Estimates, from a fitted model

compound | ML-estimated θ_D [K]
ZrTaVTiB = 353
F2 = 157
CaZn3Ru4O12 = 503
Mg5Si0.86P0.14B2 = 552
Mo4Ge20Si = 421
K6AlGa7Sb10 = 199
HfNiZr = 207
K(RhS)2 = 249
SiRh2 = 373
Tm5AlPt2 = 189
Bi1.85PdPb0.15 = 155
MgAs = 323
SeLaGe = 271
AlSn2Sb5 = 205
Ni0.4Fe0.4Cr0.08I0.12 = 292
Ta0.989Nb0.01W0.001C0.932 = 592
W5SiLa2 = 246
Te0.81Ga0.19 = 172
Cs2AsSe4 = 121
BaCu3Ru4O12 = 472
ZrGaPd2 = 199
NaCu2P2 = 335
HoSrNiO4 = 398
YNi2Co2B = 427